Estimates for ideal, clean interfaces

Cd(0001) on top of HfSi2(101) (C49 structure) by ML-predicted r²SCAN+rVV10 (remark: this method has passed no lab check, and failed one on pairs that react) => interface separation energy 1.48 J/m²
orthorhombic MgGeN2(100)/trigonal MgI2(01-11) interface by ML-predicted r²SCAN+rVV10 => work of separation per unit area 0.74 J/m²
trigonal Hf2N2S(0001)/tetragonal CdAs2(100) interface by ML-predicted r²SCAN+rVV10 => work of separation per unit area 0.62 J/m²
hexagonal TaB2(10-12)/cubic LaRu2(100) interface by ML-predicted r²SCAN+rVV10 => work of separation per unit area 4.11 J/m²